| Crystal | Symmetry | Theory | ħω_p [eV] |
|---|---|---|---|
| tetragonal La9LuCu7Ag7 | #123 | ML-r2SCAN meta-GGA | 4.04 |
| Pu4Sc5Ti6Ge10 | R3m | ML-r2SCAN meta-GGA | 1.10 |
| Zn6SbPd7Au8 | Pmm2 | ML-r2SCAN meta-GGA | 5.08 |
| ZrRh2AuB | P4/mmm | ML-r2SCAN meta-GGA | 2.15 |